Surrogate-model predictions

β-Si3N4, migration of the Ti interstitial, net charge 0 by ML-estimated DFT (r2SCAN) => migration barrier 0.56 eV
InP (F-43m), Cu migration by the vacancy mechanism, zinc-blende, on In's site, paired with a vacancy of In, charge -5 by ML-predicted hybrid DFT (HSE06) => migration barrier 1.79 eV
rock-salt TiC, C-vacancy-assisted migration of C-site Mg by ML-predicted DFT (r2SCAN) => migration barrier 4.78 eV
rutile TiO2, migration of the Re interstitial, net charge +5 by ML-predicted DFT (r2SCAN) => migration barrier 1.78 eV
ZnSe, migration of the Be interstitial, doubly positive by ML-predicted DFT (r2SCAN) => migration barrier 0.61 eV
GeO2 (P3121), P migration by the interstitial mechanism, α-quartz, charge +1 by ML-predicted hybrid DFT (HSE06) => migration barrier 1.41 eV
zinc-blende ZnS, Zn-vacancy-assisted migration of Zn-site Ti, doubly negative by ML-estimated DFT (r2SCAN) => migration barrier 1.57 eV
θ-Al2O3, migration of the N interstitial, triply positive by ML-predicted DFT (r2SCAN) => migration barrier 1.21 eV